# Surrogate-model predictions for real and hypothetical materials (not first-principles results)

When the junction between AlP and In0.4375Ga0.5625As0.1875P0.8125 on GaAs(001) is calculated with ML-HSE06+SOC (remark: this method failed a lab check), the hole barrier from the first layer into the second is -0.55 eV.

When a (10-11) slab of Cs2CaPbF6 [P3] (from the bulk band edges) is calculated with ML-HSE06, the ionization energy is 6.50 eV.

We ran ML-r²SCAN+rVV10 with HSE06 band edges on single-layer SnO/Mo (111) (remark: this method failed a lab check) and found that its electron barrier is 1.82 eV.

We ran ML-r²SCAN+U on CrFeO5 [Cm] (at 300 K) and found that its isotopically pure lattice thermal conductivity is 3.7 W/(m K).

When Hg/V site exchange in Ti3V2Zn2HgO12 [R-3] (charge: 0) is calculated with ML-r²SCAN+U, the energy to exchange two nearby atoms is 2.34 eV.

When amorphous Se95Ti5 oxynitride with 16% N is calculated with ML-HSE06 (remark: a learned potential made the glass), the predicted gap with tail states is 3.45 eV.

When ordered In0.6Al0.4N [R3m] is calculated with ML-r²SCAN, the energy of formation is -0.58 eV/atom.

When Na/GaAs (100) is calculated with ML-r²SCAN, the interface energy is -0.61 J/m².

We ran ML-r²SCAN+rVV10 and HSE06 on Zn3MnS4 [Pmn21] and found that its electronic permittivity is 5.18.

When La6In5Sb [Immm] is calculated with ML-HSE06, the predicted band gap is 0.00 eV.

When nitrogen replacing sulfur in Bi2Se2S [P-3m1] is calculated with ML-HSE06 (remark: further charges may be stable), the transition level above valence band (0/-1) is 0.10 eV.

We ran ML-r²SCAN+rVV10 with HSE06 band edges on Ni(001) on CaWO4(112) (scheelite structure) and found that its electron barrier is 1.36 eV.

When CaLuAlO4 [Pnma] is calculated with ML-HSE06, the predicted band gap is 5.68 eV.

We ran ML-r²SCAN on Ba3Ag4Al2 [C2/m] and found that its energy of formation is -0.24 eV/atom.

When La7Y8Zn14Ir14C12 [P4/mmm] is calculated with ML-r²SCAN, the bulk modulus is 130 GPa.

We ran ML-HSE06 on Al2Se2IBr [Cm] and found that its predicted band gap is 3.11 eV.